# Learned estimates of DFT results for known or invented materials

When the (201) surface of NbRuB in Pmma is calculated with ML-r2SCAN, the surface energy is 2.96 J/m².

When LaRhPN in P4/nmm is calculated with ML-r2SCAN, the plasma frequency is 3.09 eV.

When monolayer antimonene on Pt(111) is calculated with ML-r2SCAN+rVV10 with HSE06 band edges (remark: this method failed a lab check), the electron barrier is 0.98 eV.

When Ag3SeF6 in Cmc21 is calculated with ML-r2SCAN+rVV10, the estimated band gap is 0.00 eV.

When YVCo4AgAu2 in Cm is calculated with ML-r2SCAN, the plasma frequency is 2.82 eV.

When CrS3 in P21/c is calculated with ML-r2SCAN, the mean electron effective mass is 1.41 electron masses.

When amorphous Ni58Au25P17 is calculated with ML-r2SCAN (remark: a learned potential made the glass; the modulus is about 15% above a fully relaxed glass's), the Young's modulus is 86 GPa.

When Al2Zn9In4CuAg2 in C2/m is calculated with ML-r2SCAN+rVV10, the shear modulus is 24.3 GPa.